Estimates, from a fitted model

Table. ML-estimated Debye temperature θ_D [K].
Zr4Ga2Se (No. 227) | 310
Na4Si2S5 | 300
HfNi2Pb | 220
O2.5Al0.5 | 450
SiBeP2 | 660
V2Ga20Cu | 290
SrPt5As3 (No. 63) | 210
Nb0.8Co0.95Fe0.05Sb | 360